Output of a DFT surrogate for materials that may not exist (not calculations).

compound	space group	theory	interband part of Im ε(ω) at a photon energy of 2 eV
Ta3Nb4C7	P63/m	ML-DFT (r2SCAN)	23.1
Nb2Zn10Ni3Au9	Immm	ML-DFT (r2SCAN)	22.2
Ba2YMgO	P4/nmm	ML-r2SCAN+rVV10	8.8
TiMnN4	P6/mmm	ML-DFT (r2SCAN)	15.6
Hf2CuRe3Ir3Rh	P1	ML-DFT (r2SCAN)	29.7
BaCu6Ag2Sn3Pd4	Cm	ML-DFT (r2SCAN)	12.7
SrLa2Zn4	I4/mmm	ML-DFT (r2SCAN)	17.2
ordered BaNi10As1.5P1.5	P-3m1	ML-DFT (r2SCAN)	17.5
ScRu4Rh	F-43m	ML-DFT (r2SCAN)	42.0
La6Mo2In	C2/m	ML-DFT (r2SCAN)	25.8
Cs3DyCu6Ni2Bi4	P4/mmm	ML-DFT (r2SCAN)	10.5
NdPt2B2	Fddd	ML-DFT (r2SCAN)	11.5